Estimates for ideal, clean interfaces

{"formula": "Pbam Ru5Si3(110) on Fm-3m Co2MnSi(110)", "xc": "estimated r2SCAN+rVV10", "work of separation [J/m²]": 4.45}
{"formula": "Ni₃N(0001)/Ni₃S₂(10-11)", "xc": "estimated r2SCAN+rVV10", "work of separation [J/m²]": 2.83}
{"formula": "Fe(110)/Pd₃Sn(111)", "xc": "estimated r2SCAN+rVV10", "work of separation [J/m²]": 3.66}
{"formula": "K(110) deposited on rutile-type ZnF₂(110)", "xc": "estimated r2SCAN+rVV10", "remark": "this method failed a lab check: a work of adhesion's change between two substrates", "work of separation [J/m²]": 0.84}
{"formula": "CuZn(110) deposited on SiC(110) (zinc blende type)", "xc": "estimated r2SCAN+rVV10", "remark": "this method failed its lab check", "work of separation [J/m²]": 2.49}
{"formula": "hexagonal GaN(11-20)/LaInO₃(110)", "xc": "estimated r2SCAN+rVV10", "work of separation [J/m²]": 1.78}
{"formula": "Ta₂C(0001)/SrTiO₃(100)", "xc": "estimated r2SCAN+rVV10", "remark": "this method failed a lab check: work of separation", "work of separation [J/m²]": 3.07}
{"formula": "P63mc CdSe(11-20) on I4/mmm Bi2O2Te(112)", "xc": "estimated r2SCAN+rVV10", "work of separation [J/m²]": 0.36}